Properties predicted by machine learning for real and hypothetical materials:

PbHfO3/Sr0.5Pb0.5Sn0.5Ti0.5O3, (001) orientation, at the in-plane lattice constant of SrTiO3 | an ML model of a dielectric-dependent hybrid + spin-orbit coupling (remark: this method failed a lab check) | electron barrier from the first layer into the second 0.55 eV
β-Al0.25In0.25Ga1.5O3/β-AlxIn1−xGaO3 (x = 0.5), (−201) orientation, at the in-plane lattice constant of β-Al1.25In0.5Ga0.25O3 | an ML model of a dielectric-dependent hybrid + spin-orbit coupling (remark: this method failed a lab check) | electron barrier from the first layer into the second 0.04 eV
β-(AlxGa1−x)2O3 (x = 0.625)/β-Al1.5In0.25Ga0.25O3, (010) orientation, at the in-plane lattice constant of β-AlGaO3 | an ML model of a dielectric-dependent hybrid + spin-orbit coupling (remark: this method failed a lab check) | electron barrier from the first layer into the second -0.42 eV
CaZrxSn1−xO3 (x = 0.75)/K0.5Ag0.5Nb0.25Sb0.75O3, (001) orientation, at the in-plane lattice constant of BaZr0.5Ti0.5O3 | an ML model of a dielectric-dependent hybrid + spin-orbit coupling (remark: this method failed a lab check) | electron barrier from the first layer into the second -3.35 eV
LaGaO3/NaSbO3, (001) orientation, at the in-plane lattice constant of K0.5Na0.5TaO3 | an ML model of a dielectric-dependent hybrid + spin-orbit coupling (remark: this method failed a lab check) | electron barrier from the first layer into the second -3.25 eV
β-Al0.25In0.5Ga1.25O3/β-Al0.75Ga1.25O3 on β-Al0.5In0.25Ga1.25O3(−201) | an ML model of a dielectric-dependent hybrid + spin-orbit coupling (remark: this method failed a lab check) | electron barrier from the first layer into the second 0.55 eV
β-Al0.75In0.5Ga0.75O3/β-Al0.25Ga1.75O3 on β-Al0.5In0.5GaO3(010) | an ML model of a dielectric-dependent hybrid + spin-orbit coupling (remark: this method failed a lab check) | electron barrier from the first layer into the second 0.14 eV
β-Al0.75In0.25GaO3/β-Al0.75Ga1.25O3 on β-Al0.75Ga1.25O3(−201) | an ML model of a dielectric-dependent hybrid + spin-orbit coupling (remark: this method failed a lab check) | electron barrier from the first layer into the second 0.11 eV
PbZrxTi1−xO3 (x = 0.75)/KTaO3, (001) orientation, at the in-plane lattice constant of LaYO3 | an ML model of a dielectric-dependent hybrid + spin-orbit coupling (remark: this method failed a lab check) | electron barrier from the first layer into the second -0.42 eV
β-AlGaO3/β-(AlxIn1−x)2O3 (x = 0.75), (010) orientation, at the in-plane lattice constant of β-Ga2O3 | an ML model of a dielectric-dependent hybrid + spin-orbit coupling (remark: this method failed a lab check) | electron barrier from the first layer into the second -0.29 eV
NaTaO3/LaLuO3, (001) orientation, at the in-plane lattice constant of NaSbO3 | an ML model of a dielectric-dependent hybrid + spin-orbit coupling (remark: this method failed a lab check) | electron barrier from the first layer into the second 2.82 eV
KTa0.25Sb0.75O3/SrSn0.5Ge0.5O3 on K0.5Ag0.5TaO3(001) | an ML model of a dielectric-dependent hybrid + spin-orbit coupling (remark: this method failed a lab check) | electron barrier from the first layer into the second 0.60 eV
β-(AlxGa1−x)2O3 (x = 0.375)/β-Al0.5In0.25Ga1.25O3, (−201) orientation, at the in-plane lattice constant of β-Al0.75Ga1.25O3 | an ML model of a dielectric-dependent hybrid + spin-orbit coupling (remark: this method failed a lab check) | electron barrier from the first layer into the second -0.37 eV
SrTiO3/YAlxLu1−xO3 (x = 0.5), (001) orientation, at the in-plane lattice constant of Ba0.5Sr0.5TiO3 | an ML model of a dielectric-dependent hybrid + spin-orbit coupling (remark: this method failed a lab check) | electron barrier from the first layer into the second 3.30 eV
β-Al0.25In0.25Ga1.5O3/β-(AlxIn1−x)2O3 (x = 0.75), (010) orientation, at the in-plane lattice constant of β-Ga2O3 | an ML model of a dielectric-dependent hybrid + spin-orbit coupling (remark: this method failed a lab check) | electron barrier from the first layer into the second 0.82 eV
AgTaxNb1−xO3 (x = 0.25)/NaSbO3, (001) orientation, at the in-plane lattice constant of BaSnO3 | an ML model of a dielectric-dependent hybrid + spin-orbit coupling (remark: this method failed a lab check) | electron barrier from the first layer into the second -0.95 eV
β-AlGaO3/β-Al0.75In0.5Ga0.75O3 on β-Al1.25Ga0.75O3(001) | an ML model of a dielectric-dependent hybrid + spin-orbit coupling (remark: this method failed a lab check) | electron barrier from the first layer into the second -1.08 eV
BaxPb1−xHfO3 (x = 0.5)/BiAlxLu1−xO3 (x = 0.5), (001) orientation, at the in-plane lattice constant of BiIn0.75Lu0.25O3 | an ML model of a dielectric-dependent hybrid + spin-orbit coupling (remark: this method failed a lab check) | electron barrier from the first layer into the second -0.98 eV
YScO3/SrZrO3 on BaSn0.5Ge0.5O3(001) | an ML model of a dielectric-dependent hybrid + spin-orbit coupling (remark: this method failed a lab check) | electron barrier from the first layer into the second -1.09 eV
LaGaO3/AgNbO3, (001) orientation, at the in-plane lattice constant of LaAl0.75Y0.25O3 | an ML model of a dielectric-dependent hybrid + spin-orbit coupling (remark: this method failed a lab check) | electron barrier from the first layer into the second -2.66 eV
SrHfO3/AgNbO3 on YAl0.25Lu0.75O3(001) | an ML model of a dielectric-dependent hybrid + spin-orbit coupling (remark: this method failed a lab check) | electron barrier from the first layer into the second -2.93 eV
β-Al1.5In0.25Ga0.25O3/β-Al1.25In0.5Ga0.25O3, (001) orientation, at the in-plane lattice constant of β-Al0.75Ga1.25O3 | an ML model of a dielectric-dependent hybrid + spin-orbit coupling (remark: this method failed a lab check) | electron barrier from the first layer into the second -0.49 eV
KNbO3/PbHfO3, (001) orientation, at the in-plane lattice constant of SrHf0.75Ti0.25O3 | an ML model of a dielectric-dependent hybrid + spin-orbit coupling (remark: this method failed a lab check) | electron barrier from the first layer into the second 1.13 eV
BaxSr1−xHfO3 (x = 0.5)/SrSnO3, (001) orientation, at the in-plane lattice constant of LaInO3 | an ML model of a dielectric-dependent hybrid + spin-orbit coupling (remark: this method failed a lab check) | electron barrier from the first layer into the second -2.18 eV